Estimated by a model fitted to DFT

- monoclinic HfO2, interstitial Co next to interstitial Cr: ML-predicted HSE06 energy released by the reaction Co_i(+3) + Cr_i(+3) → Co_i–Cr_i(+6) -1.51 eV